Surrogate-model predictions

compound & space group & case & theory & result \\
\hline
cubic Y2O3 & Ia-3 & nearest-neighbor pair of interstitial O and a K_Y substitution & estimated HSE06 & binding energy (positive if they attract) (K_Y(0) + O_i(0) → K_Y–O_i(0)) 1.44 eV \\
hexagonal La2O3 & - & 1NN complex of the O vacancy with the Mn interstitial & ML-HSE06 & binding energy of the complex formed via v_O(-1) + Mn_i(-1) → v_O–Mn_i(-2) 0.74 eV \\
crystalline InGaZnO4, with Ga and Zn ordered in rows & - & V_Zn-O_i complex & estimated HSE06 & complex binding energy, v_Zn(+1) + O_i(0) → v_Zn–O_i(+1) 1.6 eV \\
α-Al2O3 & - & Be_Al-Cl_i pair & ML-predicted HSE06 & binding energy (positive if they attract) (Be_Al(-1) + Cl_i(-1) → Be_Al–Cl_i(-2)) 0.28 eV \\
zinc-blende CdTe & - & nearest-neighbor pair of Zn on the Cd site and a Na atom occupying a Cd site & ML-estimated HSE06 & pair binding energy at total charge -1 0.05 eV \\
4H-SiC & P63mc & V_Si-Co_i complex & ML-estimated HSE06 & binding energy (positive if they attract) (between neutral defects) 4.65 eV \\
beta-Ga2O3 & C2/m & Ca on Ga's site next to a vacancy of O & ML-estimated HSE06 & stabilization energy of the pair in Ca_Ga(-1) + v_O(0) → Ca_Ga–v_O(-1) 0.31 eV \\
rutile SnO2 & P42/mnm & Li_i defect in the first coordination shell of an extra Cr atom between lattice sites & ML-estimated HSE06 & fixed-charge binding energy (q = +3) -0.46 eV \\
wurtzite ZnO & P63mc & gallium at an oxygen site paired with silicon replacing a zinc atom & ML-estimated HSE06 & association energy for Ga_O(-1) + Si_Zn(+2) → Ga_O–Si_Zn(+1) 1.75 eV \\
zinc-blende BAs & - & single F atom replacing As directly beside Br occupying one As site & surrogate HSE06 & energy gain upon Br_As(+1) + F_As(0) → Br_As–F_As(+1) 1.14 eV \\
HfZrO4 & Pc & P_Hf-O_i pair, an ordered alloy & ML-predicted HSE06 & binding energy (positive if they attract) (Fermi level at mid-gap) 1.19 eV \\
rhombohedral perovskite LaAlO3 & - & lanthanum on the oxygen site paired with titanium substituting for aluminum & surrogate HSE06 & binding energy associated with La_O(0) + Ti_Al(+1) → La_O–Ti_Al(+1) 0.78 eV \\